Predictions of a model fitted to DFT (not simulated directly)

Task: estimate the ML-r2SCAN+rVV10 result for SbSe2 (C2) (evaluated at temperature T = 300 K).
Answer: κ-weighted median phonon speed 1.5 km s⁻¹

Q: What does ML-r2SCAN meta-GGA give for Cs2NaAgF6 (Fm-3m) (evaluated at temperature T = 300 K)?
A: The κ-weighted median phonon speed is 1.9 km s⁻¹.

Q: What does ML-r2SCAN+U give for Ba3NiSb2O9 (P-3m1) (evaluated at temperature T = 300 K)?
A: The κ-weighted median phonon speed is 3.1 km s⁻¹.

Q: What does ML-r2SCAN meta-GGA give for AgCa2AuO4 (I-42m) (evaluated at temperature T = 300 K)?
A: The κ-weighted median phonon speed is 2.6 km s⁻¹.

Task: estimate the ML-r2SCAN+rVV10 result for BaAl9Ga3SnSb14 (R32) (evaluated at temperature T = 300 K).
Answer: κ-weighted median phonon speed 1.8 km s⁻¹

Q: What does ML-r2SCAN meta-GGA give for high-temperature monoclinic BiPO4 (evaluated at temperature T = 300 K)?
A: The κ-weighted median phonon speed is 2.2 km s⁻¹.

Q: What does ML-r2SCAN meta-GGA give for La2BiSbO6 (R3) (evaluated at temperature T = 300 K)?
A: The κ-weighted median phonon speed is 2.0 km s⁻¹.

Task: estimate the ML-r2SCAN meta-GGA result for Zr3N4 (P31c) (evaluated at temperature T = 300 K).
Answer: κ-weighted median phonon speed 3.4 km s⁻¹

Q: What does ML-r2SCAN meta-GGA give for KNdO2 (R-3m) (evaluated at temperature T = 300 K)?
A: The κ-weighted median phonon speed is 2.7 km s⁻¹.

Q: What does ML-r2SCAN meta-GGA give for Mg6TiO8 (Fm-3m) (evaluated at temperature T = 300 K)?
A: The κ-weighted median phonon speed is 5.3 km s⁻¹.

Q: What does ML-r2SCAN meta-GGA give for ZnRuSeO6 (P4_2nm) (evaluated at temperature T = 300 K)?
A: The κ-weighted median phonon speed is 3.9 km s⁻¹.

Q: What does ML-r2SCAN meta-GGA give for GdInO3 (P3_2) (evaluated at temperature T = 300 K)?
A: The κ-weighted median phonon speed is 2.7 km s⁻¹.

Task: estimate the ML-r2SCAN meta-GGA result for AgBe2BO4 (I-42m) (evaluated at temperature T = 300 K).
Answer: κ-weighted median phonon speed 4.1 km s⁻¹

Task: estimate the ML-r2SCAN meta-GGA result for BiPbF7 (P21) (at 300 K).
Answer: κ-weighted median phonon speed 1.6 km s⁻¹

Task: estimate the ML-r2SCAN meta-GGA result for BePtTeO6 (P4_2nm) (evaluated at temperature T = 300 K).
Answer: κ-weighted median phonon speed 3.7 km s⁻¹

Task: estimate the ML-r2SCAN+rVV10 result for AgInSSe (Cc) (evaluated at temperature T = 300 K).
Answer: κ-weighted median phonon speed 1.3 km s⁻¹